Machine-learning estimates, not calculations

HfO2 in Pca21, W on Hf's site next to interstitial O by ML-HSE -> binding energy ((W_Hf-O_i)^{0} from W_Hf^{2+} + O_i^{2-}, energy released on pairing) 1.16 eV